Surrogate-model predictions

formula & symmetry & system & theory & result \\
\hline
4H-silicon carbide & - & Li-F pair (Liᵢ–F_C) & surrogate hybrid DFT (HSE06) & binding energy for Fermi energy at the valence band edge (> 0 is attractive) -1.04 eV \\
monoclinic HfO2 & P21/c & interstitial Cu next to interstitial H & ML-estimated hybrid DFT (HSE06) & binding energy for Cuᵢ• + Hᵢ′ -> (Cuᵢ-Hᵢ)× (> 0 is attractive) 0.84 eV \\